Machine-learning estimates, not calculations

fcc copper (111) with an orthorhombic Ta$_3$S$_2$ (010) overlayer; ML-estimated r²SCAN+rVV10; separation work 1.04 J/m^2
C49 zirconium disilicide (010) with a β′-TaRu (111) overlayer; ML-estimated r²SCAN+rVV10; separation work 4.94 J/m^2
P4/mbm V3B2(110) on Fm-3m Rh(111); ML-estimated r²SCAN+rVV10; separation work 6.04 J/m^2
monoclinic molybdenum dioxide (100) with an orthorhombic LaRh (001) overlayer; ML-estimated r²SCAN+rVV10; separation work 1.8 J/m^2
tantalum (110)/C-terminated tungsten carbide-type tungsten carbide (0001) interface; ML-estimated r²SCAN+rVV10 (remark: this method has passed no lab check, and failed one on pairs that react); ideal work of separation (W$_{sep}$) 8.33 J/m^2
Fm-3m Ca(100) on P63/mmc Ru(0001); ML-estimated r²SCAN+rVV10; separation work 2.4 J/m^2
tetragonal iron trigallide (111) with a bcc chromium (110) overlayer; ML-estimated r²SCAN+rVV10 (remark: this method failed a lab check: work of separation); separation work 3.16 J/m^2
rhombohedral Zr$_3$O (0001) with a monoclinic molybdenum dioxide (100) overlayer; ML-estimated r²SCAN+rVV10; separation work 3.83 J/m^2
Pu2C3-type yttrium sesquicarbide (100) with an orthorhombic LaRh (001) overlayer; ML-estimated r²SCAN+rVV10; separation work 2.14 J/m^2
P63/mmc Ru(10-11) on Fm-3m LaMg3(111); ML-estimated r²SCAN+rVV10; separation work 3.6 J/m^2
spinel magnesium indium sulfide (100) with a kesterite CZTS (001) overlayer; ML-estimated r²SCAN+rVV10; separation work 0.83 J/m^2
platinum (111)/bismite-type bismuth oxide ($\bar{1}$01) interface; ML-estimated r²SCAN+rVV10 (remark: this method failed a lab check: a work of adhesion's change between two substrates); ideal work of separation (W$_{sep}$) 1.13 J/m^2
trigonal Sm$_2$O$_2$Se (01$\bar{1}$1) with an orthorhombic copper monotelluride (001) overlayer; ML-estimated r²SCAN+rVV10 (remark: this method failed a lab check: work of separation); separation work 0.24 J/m^2
cubic zinc sulfide (100) with a C15 ScNi$_2$ (100) overlayer; ML-estimated r²SCAN+rVV10 (remark: this method failed a lab check: work of separation); separation work 2.12 J/m^2
Pm-3m Ba3SnO(110) on Pnma K2SO4(001); ML-estimated r²SCAN+rVV10 (remark: this method failed a lab check: work of separation); separation work 0.88 J/m^2
rhombohedral bismuth ferrite (11$\bar{2}$0) with a cubic LaRh$_2$ (110) overlayer; ML-estimated r²SCAN+rVV10 (remark: this method failed a lab check: work of separation); separation work 3.15 J/m^2
rhombohedral nickel bromide (0001) with an orthorhombic SrSn (001) overlayer; ML-estimated r²SCAN+rVV10 (remark: this method failed a lab check: work of separation); separation work 0.41 J/m^2
gallium (010)/carbon (001) (diamond type) interface; ML-estimated r²SCAN+rVV10 (remark: this method failed its lab check); ideal work of separation (W$_{sep}$) 2.34 J/m^2
hexagonal AuSn (10$\bar{1}$1) with a tetragonal FeNi (001) overlayer; ML-estimated r²SCAN+rVV10; separation work 2.56 J/m^2
Pm-3m YMg(110) on Fd-3m LuRh2(110); ML-estimated r²SCAN+rVV10; separation work 3.56 J/m^2
tetragonal zinc phosphide (100) with an orthorhombic strontium hafnate (001) overlayer; ML-estimated r²SCAN+rVV10; separation work 1.19 J/m^2
monoclinic scandium niobate (11$\bar{1}$) with a hexagonal Pt$_2$Ge (10$\bar{1}$1) overlayer; ML-estimated r²SCAN+rVV10 (remark: this method failed a lab check: work of separation); separation work 1.06 J/m^2
rhombohedral gallium oxide (10$\bar{1}$1) with a cubic V$_3$Sb (100) overlayer; ML-estimated r²SCAN+rVV10 (remark: this method failed a lab check: work of separation); separation work 3.04 J/m^2
rock-salt lanthanum bismuthide (100) with an orthorhombic SrSn (111) overlayer; ML-estimated r²SCAN+rVV10; separation work 0.86 J/m^2